# A fitted model's guesses for known or invented materials (not calculations)

Calculations on Sr3Y6In3Pd4Pt2 [R3] with ML-r²SCAN yield a wavelength of the dip in R(λ) of 451 nm. With ML-r²SCAN, we obtain for Cu2HgGeS4 [I-42m] a wavelength of the dip in R(λ) of 505 nm. Calculations on Sc5Ti4Au [P4/mmm] with ML-r²SCAN yield a wavelength of the dip in R(λ) of 455 nm. Calculations on Ti4Be2C5 [R-3m] with ML-r²SCAN yield a wavelength of the dip in R(λ) of 496 nm. With ML-r²SCAN, we obtain for AlV4WAu2 [P-3m1] a wavelength of the dip in R(λ) of 549 nm. Calculations on Sm3Sc6Se2S4N3O [Cm] with ML-r²SCAN yield a wavelength of the dip in R(λ) of 513 nm. Calculations on LiCa2In [Fm-3m] with ML-r²SCAN yield a wavelength of the dip in R(λ) of 512 nm. Calculations on Hf2Pd9Ir [P63mc] with ML-r²SCAN yield a wavelength of the dip in R(λ) of 658 nm. With ML-r²SCAN, we obtain for Ta15Pd [Pm-3m] a wavelength of the dip in R(λ) of 467 nm. Calculations on Mn2InAg3 [P-4m2] with ML-r²SCAN yield a wavelength of the dip in R(λ) of 485 nm. With ML-r²SCAN, we obtain for Al10In2Ni3Rh9 [Cmm2] a wavelength of the dip in R(λ) of 455 nm. Calculations on N2PdYP2 [P-6m2] with ML-r²SCAN yield a wavelength of the dip in R(λ) of 550 nm.